Values estimated by a neural network for real and hypothetical materials (not calculations).

ML-r²SCAN+rVV10 run on AsH3Li4Mg in Cmc2_1, #36 finished: pressure coefficient of the band gap dE_g/dP = -23 meV/GPa
ML-r²SCAN+U run on Mg2YTa2O8 in P-1 finished: pressure coefficient of the band gap dE_g/dP = -12 meV/GPa
ML-r²SCAN run on Ba2LaO6P in Fm-3m, #225 finished: pressure coefficient of the band gap dE_g/dP = 37 meV/GPa
ML-r²SCAN run on AcS6Sc3 in P2_1/m, #11 finished: pressure coefficient of the band gap dE_g/dP = -32 meV/GPa
ML-r²SCAN+rVV10 run on Bi2CdO4 in C2/m, #12 finished: pressure coefficient of the band gap dE_g/dP = -28 meV/GPa
ML-r²SCAN+rVV10 run on C18H10Br2N2O4 in P2_1/c, #14 finished: pressure coefficient of the band gap dE_g/dP = -85 meV/GPa
ML-r²SCAN run on Ag2O6TeTi in R3, #146 finished: pressure coefficient of the band gap dE_g/dP = -20 meV/GPa
ML-r²SCAN run on KCr5Se8 in C2/m finished: pressure coefficient of the band gap dE_g/dP = -29 meV/GPa
ML-r²SCAN run on CaO4Rh2 in Fd-3m, #227 finished: pressure coefficient of the band gap dE_g/dP = 10 meV/GPa
ML-r²SCAN run on Bi8Pt3S24Ti3 in Cc, #9 finished: pressure coefficient of the band gap dE_g/dP = -32 meV/GPa
ML-r²SCAN run on CsK3Sb2O5 in Cm finished: pressure coefficient of the band gap dE_g/dP = -7 meV/GPa
ML-r²SCAN+rVV10 run on C4Mo5O4S7W2 in P-3m1, #164 finished: pressure coefficient of the band gap dE_g/dP = -39 meV/GPa
ML-r²SCAN run on TaRh3(AsO4)6 in I4/mcm finished: pressure coefficient of the band gap dE_g/dP = 10 meV/GPa
ML-r²SCAN run on SiGe7C8 in Fm-3m finished: pressure coefficient of the band gap dE_g/dP = 9 meV/GPa
ML-r²SCAN+rVV10 run on Br6SeTl2 in Fm-3m, #225 finished: pressure coefficient of the band gap dE_g/dP = -107 meV/GPa
ML-r²SCAN+U run on CdTa4VO12 in P1 finished: pressure coefficient of the band gap dE_g/dP = -20 meV/GPa
ML-r²SCAN+U+rVV10 run on CaCl6Xe in P2_1/c, #14 finished: pressure coefficient of the band gap dE_g/dP = -88 meV/GPa
ML-r²SCAN+U run on RaMg14CoO16 in P-1 finished: pressure coefficient of the band gap dE_g/dP = -4 meV/GPa
ML-r²SCAN+U run on AlCr2GaN6 in R3, #146 finished: pressure coefficient of the band gap dE_g/dP = 5 meV/GPa
ML-r²SCAN+U run on Hg2K2O3 in P2_1/c, #14 finished: pressure coefficient of the band gap dE_g/dP = 3 meV/GPa
ML-r²SCAN+U run on Ba2LaMoO6 in C2/m, #12 finished: pressure coefficient of the band gap dE_g/dP = -11 meV/GPa
ML-r²SCAN run on Ca4BiAsS in I4mm finished: pressure coefficient of the band gap dE_g/dP = -17 meV/GPa
ML-r²SCAN run on FO4PSn in Pnma, #62 finished: pressure coefficient of the band gap dE_g/dP = 68 meV/GPa